# Neural-network predictions for real and hypothetical materials

1. C15H14Ir2O2Se in P-1: ML-r²SCAN with spin–orbit coupling valence spin splitting 0.0 meV
2. CoPaMn2O8 in Cmmm: ML-DFT (r2SCAN) distance to the next conduction band of its spin 0.3 eV